Crystal; Method; Remark; Result
β-AlₓIn₁₋ₓGaO₃ (x = 0.75)/β-(AlₓGa₁₋ₓ)₂O₃ (x = 0.75) heterostructure, coherently strained to (001)-oriented β-Ga₂O₃; an ML model of a dielectric-dependent hybrid + spin-orbit coupling; this method failed a lab check; hole barrier from β-Al₀.₇₅In₀.₂₅GaO₃ into β-Al₁.₅Ga₀.₅O₃ 0.3 eV
KNbO₃/KTaₓNb₁₋ₓO₃ (x = 0.5) heterostructure, coherently strained to (001)-oriented La₀.₅Y₀.₅ScO₃; an ML model of a dielectric-dependent hybrid + spin-orbit coupling; this method failed a lab check; hole barrier from KNbO₃ into KTa₀.₅Nb₀.₅O₃ 0.1 eV
β-Al₁.₂₅In₀.₂₅Ga₀.₅O₃/β-(AlₓGa₁₋ₓ)₂O₃ (x = 0.625) heterostructure, coherently strained to (001)-oriented β-Ga₂O₃; an ML model of a dielectric-dependent hybrid + spin-orbit coupling; this method failed a lab check; hole barrier from β-Al₁.₂₅In₀.₂₅Ga₀.₅O₃ into β-Al₁.₂₅Ga₀.₇₅O₃ 0.0 eV
β-Al₀.₂₅In₀.₂₅Ga₁.₅O₃/β-(AlₓGa₁₋ₓ)₂O₃ (x = 0.625) heterostructure, coherently strained to (2̄01)-oriented β-Al₁.₂₅In₀.₅Ga₀.₂₅O₃; an ML model of a dielectric-dependent hybrid + spin-orbit coupling; this method failed a lab check; hole barrier from β-Al₀.₂₅In₀.₂₅Ga₁.₅O₃ into β-Al₁.₂₅Ga₀.₇₅O₃ 0.4 eV
β-(AlₓGa₁₋ₓ)₂O₃ (x = 0.75)/β-AlInₓGa₁₋ₓO₃ (x = 0.5) heterostructure, coherently strained to (010)-oriented β-Ga₂O₃; an ML model of a dielectric-dependent hybrid + spin-orbit coupling; this method failed a lab check; hole barrier from β-Al₁.₅Ga₀.₅O₃ into β-AlIn₀.₅Ga₀.₅O₃ -0.1 eV
SrHfO₃/KₓAg₁₋ₓTaO₃ (x = 0.5) heterostructure, coherently strained to (001)-oriented YScO₃; an ML model of a dielectric-dependent hybrid + spin-orbit coupling; this method failed a lab check; hole barrier from SrHfO₃ into K₀.₅Ag₀.₅TaO₃ -0.6 eV
SrₓCa₁₋ₓZrO₃ (x = 0.5)/BaZrₓHf₁₋ₓO₃ (x = 0.75) heterostructure, coherently strained to (001)-oriented SrSnO₃; an ML model of a dielectric-dependent hybrid + spin-orbit coupling; this method failed a lab check; hole barrier from Sr₀.₅Ca₀.₅ZrO₃ into BaZr₀.₇₅Hf₀.₂₅O₃ -0.1 eV
Sr₀.₅Ca₀.₅Hf₀.₂₅Sn₀.₇₅O₃/LaₓBi₁₋ₓScO₃ (x = 0.5) heterostructure, coherently strained to (001)-oriented Ca₀.₅Pb₀.₅HfO₃; an ML model of a dielectric-dependent hybrid + spin-orbit coupling; this method failed a lab check; hole barrier from Sr₀.₅Ca₀.₅Hf₀.₂₅Sn₀.₇₅O₃ into La₀.₅Bi₀.₅ScO₃ -1.5 eV
β-(AlₓGa₁₋ₓ)₂O₃ (x = 0.375)/β-(AlₓGa₁₋ₓ)₂O₃ (x = 0.75) heterostructure, coherently strained to (001)-oriented β-Ga₂O₃; an ML model of a dielectric-dependent hybrid + spin-orbit coupling; this method failed a lab check; hole barrier from β-Al₀.₇₅Ga₁.₂₅O₃ into β-Al₁.₅Ga₀.₅O₃ 0.2 eV
PbSnO₃/BaₓSr₁₋ₓTiO₃ (x = 0.5) heterostructure, coherently strained to (001)-oriented La₀.₅Bi₀.₅AlO₃; an ML model of a dielectric-dependent hybrid + spin-orbit coupling; this method failed a lab check; hole barrier from PbSnO₃ into Ba₀.₅Sr₀.₅TiO₃ 0.4 eV
KₓAg₁₋ₓNbO₃ (x = 0.5)/BaₓSr₁₋ₓTiO₃ (x = 0.5) heterostructure, coherently strained to (001)-oriented CaTiO₃; an ML model of a dielectric-dependent hybrid + spin-orbit coupling; this method failed a lab check; hole barrier from K₀.₅Ag₀.₅NbO₃ into Ba₀.₅Sr₀.₅TiO₃ 0.4 eV
BiScO₃/KNbO₃ heterostructure, coherently strained to (001)-oriented SrTiO₃; an ML model of a dielectric-dependent hybrid + spin-orbit coupling; this method failed a lab check; hole barrier from BiScO₃ into KNbO₃ 0.9 eV
BaₓPb₁₋ₓSnO₃ (x = 0.5)/PbSnO₃ heterostructure, coherently strained to (001)-oriented BiScO₃; an ML model of a dielectric-dependent hybrid + spin-orbit coupling; this method failed a lab check; hole barrier from Ba₀.₅Pb₀.₅SnO₃ into PbSnO₃ -0.5 eV
β-Al₀.₇₅In₀.₅Ga₀.₇₅O₃/β-AlGaO₃ heterostructure, coherently strained to (2̄01)-oriented β-Al₀.₇₅In₀.₂₅GaO₃; an ML model of a dielectric-dependent hybrid + spin-orbit coupling; this method failed a lab check; hole barrier from β-Al₀.₇₅In₀.₅Ga₀.₇₅O₃ into β-AlGaO₃ 0.5 eV
PbTiO₃/KₓAg₁₋ₓTaO₃ (x = 0.5) heterostructure, coherently strained to (001)-oriented SrZr₀.₅Sn₀.₅O₃; an ML model of a dielectric-dependent hybrid + spin-orbit coupling; this method failed a lab check; hole barrier from PbTiO₃ into K₀.₅Ag₀.₅TaO₃ 0.8 eV
KTaO3/NaTaO3 on YScO3(001); an ML model of a dielectric-dependent hybrid + spin-orbit coupling; this method failed a lab check; hole barrier from KTaO₃ into NaTaO₃ 0.0 eV